Surrogate-model predictions

formula  functional  remark  result
Sn(100) in contact with La-terminated La2SiO5(010)  ML-r²SCAN+rVV10  this method failed a lab check: a work of adhesion's change between two substrates  separation work 0.71 J m-2
CoSi(110)/CsGeI3(11-20) interface  ML-r²SCAN+rVV10  this method failed a lab check: work of separation  ideal work of separation (W_sep) 0.41 J m-2
P63/mmc ZrNi3(10-11) on P63/mmc Ta2GaC(0001)  ML-r²SCAN+rVV10  -  ideal work of separation (W_sep) 5.51 J m-2
Sn(110)/CoGe2(110) interface  ML-r²SCAN+rVV10  -  ideal work of separation (W_sep) 2.01 J m-2
I4/mcm Ta5Si3(110) on Pm-3m ErMg(100)  ML-r²SCAN+rVV10  -  ideal work of separation (W_sep) 3.2 J m-2
Li2CeP2(0001)/La2O2S(0001) interface  ML-r²SCAN+rVV10  -  ideal work of separation (W_sep) 1.37 J m-2
Fm-3m KCl(110) on I-42d CuGaSe2(110)  ML-r²SCAN+rVV10  -  ideal work of separation (W_sep) 0.34 J m-2
MoB2(10-11)/Pt(111) interface  ML-r²SCAN+rVV10  -  ideal work of separation (W_sep) 4.75 J m-2
Fm-3m PtIn2(110) on I4/mcm Nb5Si3(110)  ML-r²SCAN+rVV10  -  ideal work of separation (W_sep) 2.91 J m-2
Tl(0001) on WSi2(101) (molybdenum disilicide structure)  ML-r²SCAN+rVV10  this method has passed no lab check, and failed one on pairs that react  separation work 1.45 J m-2
TiB2(0001)/Cu2CdGeSe4(103) interface  ML-r²SCAN+rVV10  this method failed a lab check: work of separation  ideal work of separation (W_sep) 3.58 J m-2
Fe(110) in contact with CaMoO4(001)  ML-r²SCAN+rVV10  this method failed a lab check: a work of adhesion's change between two substrates  separation work 1.48 J m-2